| Crystal | Space group | Case | Functional | Remark | Charge-state transition level (0/1+) referenced to the VBM [eV] |
|---|---|---|---|---|---|
| Cs8Sb2Se | Immm | Br_Se | ML-r2SCAN+rVV10 with HSE06 band edges | further charges may be stable | 1.16 |
| Nb3SBr7 | P3m1 | H_i | ML-r2SCAN+rVV10 with HSE06 band edges | further charges may be stable | 0.69 |